Estimated by a model fitted to DFT

LaZn(100) with an Au(100) overlayer was studied in surrogate r²SCAN+rVV10, where its work of separation W$_{sep}$ equals 3.2 J/m2.
Within surrogate r²SCAN+rVV10, Fm-3m NdTe(100) on Fm-3m La(100) is found to have a work of separation W$_{sep}$ of 1.3 J/m2.
WN(0001) with a hexagonal Co(10$\bar{1}$0) overlayer was studied in surrogate r²SCAN+rVV10, where its work of separation W$_{sep}$ equals 5.9 J/m2.
Within surrogate r²SCAN+rVV10, Ge(100) with an AgInTe$_{2}$(001) overlayer is found to have a work of separation W$_{sep}$ of 1.1 J/m2.
Within surrogate r²SCAN+rVV10, ZnAl$_{2}$S$_{4}$(110) with a RuGe(100) overlayer is found to have a work of separation W$_{sep}$ of 1 J/m2.
Within surrogate r²SCAN+rVV10, P4/nmm NdOCl(001) on Fm-3m GeTe(100) is found to have a work of separation W$_{sep}$ of 0.4 J/m2.
BaNb$_{2}$O$_{6}$(001) with a LaCuO$_{2}$(01$\bar{1}$2) overlayer was studied in surrogate r²SCAN+rVV10, where its work of separation W$_{sep}$ equals 2 J/m2.
Hf$_{3}$Ge(110) with a TiAl$_{3}$(112) overlayer was studied in surrogate r²SCAN+rVV10, where its work of separation W$_{sep}$ equals 3.7 J/m2.
Y$_{3}$GaO$_{6}$(110) with a Sb$_{2}$TeSe$_{2}$(0001) overlayer was studied in surrogate r²SCAN+rVV10, where its work of separation W$_{sep}$ equals 0.4 J/m2.
Within surrogate r²SCAN+rVV10, CoAl(110) on TeO2(101) (paratellurite structure) (remark: this method failed a lab check: a work of adhesion's change between two substrates) is found to have a work of separation W$_{sep}$ of 1.8 J/m2.
Within surrogate r²SCAN+rVV10, BaZrN$_{2}$(001) with a GaGeTe(0001) overlayer is found to have a work of separation W$_{sep}$ of 0.4 J/m2.
Within surrogate r²SCAN+rVV10, AlSb(111)A with a FeRh(110) overlayer (remark: this method failed a lab check: work of separation) is found to have a work of separation W$_{sep}$ of 2 J/m2.
Within surrogate r²SCAN+rVV10, Rh(111)/NaTaO$_{3}$(001) (orthorhombic perovskite structure) (remark: this method failed a lab check: a work of adhesion's change between two substrates) is found to have a work of separation W$_{sep}$ of 1.1 J/m2.
Within surrogate r²SCAN+rVV10, Ca$_{2}$SiO$_{4}$(100) with a WC(10$\bar{1}$0) overlayer (remark: this method failed a lab check: work of separation) is found to have a work of separation W$_{sep}$ of 0.7 J/m2.
CdAs$_{2}$O$_{6}$(10$\bar{1}$0) with a ScNbO$_{4}$(010) overlayer was studied in surrogate r²SCAN+rVV10, where its work of separation W$_{sep}$ equals 1 J/m2.
RbDyO$_{2}$(10$\bar{1}$4) with a SrSi$_{6}$N$_{8}$(010) overlayer was studied in surrogate r²SCAN+rVV10, where its work of separation W$_{sep}$ equals 1.4 J/m2.
Within surrogate r²SCAN+rVV10, CaI$_{2}$(0001) with a ZrTe$_{3}$(001) overlayer (remark: this method failed a lab check: work of separation) is found to have a work of separation W$_{sep}$ of 0.2 J/m2.
Within surrogate r²SCAN+rVV10, Na$_{3}$AgO$_{2}$(001) with a PbSb$_{2}$O$_{6}$(10$\bar{1}$2) overlayer is found to have a work of separation W$_{sep}$ of 1.6 J/m2.
Within surrogate r²SCAN+rVV10, I41md TaAs(001) on P4/mmm TiAl(001) is found to have a work of separation W$_{sep}$ of 3.5 J/m2.
Within surrogate r²SCAN+rVV10, F-43m ZnS(110) on C2/m SrBi2O4(100) is found to have a work of separation W$_{sep}$ of 0.3 J/m2.
Within surrogate r²SCAN+rVV10, CoAl(110) on WC-ended W2C(110) (ζ-Fe2N structure) (remark: this method has passed no lab check, and failed one on pairs that react) is found to have a work of separation W$_{sep}$ of 3.8 J/m2.
Within surrogate r²SCAN+rVV10, I4/mcm CoSn2(101) on I4/mcm Zr2Ni(101) is found to have a work of separation W$_{sep}$ of 3.4 J/m2.
Ir(111) with a HfRu(100) overlayer was studied in surrogate r²SCAN+rVV10, where its work of separation W$_{sep}$ equals 5.9 J/m2.
NiAl(110) with a Ra(100) overlayer was studied in surrogate r²SCAN+rVV10, where its work of separation W$_{sep}$ equals 1.3 J/m2.